Cu4Ge [I4/m] | ML-r2SCAN | phonon-limited resistivity at 300 K 6.3 μΩ cm
RhP$_4$ [Cmmm, No. 65], Rh and P on each other's sites, charge: 0 | ML-r2SCAN | energy to exchange two nearby atoms 2.65 eV
Mg2CuO2Cl2 [I4/mmm] | ML-r2SCAN | electron effective mass 1.66 electron masses
cubic gallium nitride (110) deposited on cubic lanthanum phosphide (100) | ML-r2SCAN+rVV10 with HSE06 band edges | valence offset (film less substrate) -1.74 eV
Al0.75Ga0.25Sb/AlAs on InP(001) | ML-HSE06 + SOC (remark: this method failed a lab check) | hole barrier from the first layer into the second 0.99 eV
SnPd$_4$Cu$_7$ [P$\bar{1}$, No. 2] | ML-r2SCAN | bulk modulus 161 GPa
BaClF [Pm] | ML-r2SCAN | mean lattice thermal conductivity with one isotope of each element at 300 K by the Boltzmann equation in r2SCAN 2.03 W/(m K)
Mn$_6$GePo$_4$ [I4/mmm, No. 139] | ML-HSE06 | electronic permittivity 10.3